None of the values below was calculated or measured; each is a machine-learned estimate of what the named method would yield. Some random noise has been added.

ML-estimated r2SCAN meta-GGA | a single C interstitial at the buried interface of CaSi-covered SiGe(100) (remark: an idealized interface) | segregation energy (energy change on moving the dopant from inside the semiconductor to its most stable interface site) | -1.73 eV
In ML-estimated r2SCAN meta-GGA, the segregation energy (best interface site versus semiconductor bulk, negative values favour pile-up) associated with Sb substituting for Si at the boundary between Si(100) and a film of HfB2 (AlB2 type) (remark: an idealized interface) is about -1.01 eV.
[ML-estimated r2SCAN meta-GGA] The energy of segregation (dopant at the optimal interface site minus dopant in the semiconductor) for one Na atom in an interstitial position at the SiGe3(001) face beneath a layer of a-Dy0.6Hf0.4O1.7 (remark: an idealized interface; a learned potential made the glass) is -3.7 eV.
ML-estimated r2SCAN meta-GGA dopant segregation energy (best interface site relative to the semiconductor interior, negative if the interface is preferred) for one Zr atom in an interstitial position at the interface of Si(111) with an overlayer of NbCr2 (remark: an idealized interface): about -2.6 eV.
For reference, the ML-estimated r2SCAN meta-GGA segregation energy per dopant atom for an interstitial C atom at the interface of Ge(100) with an overlayer of Au2Ga (remark: an idealized interface) is -1.8 eV.
The ML-estimated r2SCAN meta-GGA data give the dopant segregation energy (best interface site relative to the semiconductor interior, negative if the interface is preferred) for a-La2O3 on Si(100) with substitutional P on the Si site at the interface (remark: an idealized interface; a learned potential made the glass) as -0.5 eV.
This section concerns Cu at an interstitial site placed at the Pt-on-Si(100) interface (remark: an idealized interface), whose dopant segregation energy in ML-estimated r2SCAN meta-GGA is about -1.7 eV.
Here the interface segregation energy for the YGe (CrB type)/Si(111) interface with interstitial Li (remark: an idealized interface) is given by ML-estimated r2SCAN meta-GGA as about -0.5 eV.
As for an interstitial vanadium atom in the interfacial region of Y5Ge3/Si(111) (remark: an idealized interface), the dopant segregation energy with ML-estimated r2SCAN meta-GGA comes out at -1.7 eV.
